V2MoCu [Fmm2, no. 42]; ML-r²SCAN; imaginary dielectric function ε_2 (interband only) at 0.75 eV: 69